# Learned estimates of DFT results for known or invented materials

* SrZr0.25Hf0.75O3/BaTiO3 on LaScO3(001): an ML model of a dielectric-dependent hybrid with spin–orbit coupling (remark: this method failed a lab check) hole barrier from the first layer into the second -0.9 eV
* β-(AlₓGa₁₋ₓ)₂O₃ (x = 0.75)/β-Al₀.₅In₀.₂₅Ga₁.₂₅O₃ interface, (001) orientation, at the in-plane lattice constant of β-Al₀.₂₅Ga₁.₇₅O₃: an ML model of a dielectric-dependent hybrid with spin–orbit coupling (remark: this method failed a lab check) hole barrier from the first layer into the second -0.3 eV
* β-(AlₓGa₁₋ₓ)₂O₃ (x = 0.375)/β-AlGaO₃ interface, (010) orientation, at the in-plane lattice constant of β-Ga₂O₃: an ML model of a dielectric-dependent hybrid with spin–orbit coupling (remark: this method failed a lab check) hole barrier from the first layer into the second 0.0 eV
* LaScₓIn₁₋ₓO₃ (x = 0.5)/Ba₀.₅Pb₀.₅Zr₀.₇₅Ge₀.₂₅O₃ interface, (001) orientation, at the in-plane lattice constant of Ba₀.₅Pb₀.₅SnO₃: an ML model of a dielectric-dependent hybrid with spin–orbit coupling (remark: this method failed a lab check) hole barrier from the first layer into the second -0.4 eV
* BaZrO3/BaZr0.75Sn0.25O3 on KTa0.75Nb0.25O3(001): an ML model of a dielectric-dependent hybrid with spin–orbit coupling (remark: this method failed a lab check) hole barrier from the first layer into the second 0.1 eV
* KTaₓSb₁₋ₓO₃ (x = 0.5)/BiGaₓIn₁₋ₓO₃ (x = 0.5) interface, (001) orientation, at the in-plane lattice constant of KNbO₃: an ML model of a dielectric-dependent hybrid with spin–orbit coupling (remark: this method failed a lab check) hole barrier from the first layer into the second -1.3 eV
* β-Al0.25In0.5Ga1.25O3/β-AlGaO3 on β-AlGaO3(−201): an ML model of a dielectric-dependent hybrid with spin–orbit coupling (remark: this method failed a lab check) hole barrier from the first layer into the second 0.7 eV
* NaSbO₃/AgSbO₃ interface, (001) orientation, at the in-plane lattice constant of BaSnO₃: an ML model of a dielectric-dependent hybrid with spin–orbit coupling (remark: this method failed a lab check) hole barrier from the first layer into the second -0.9 eV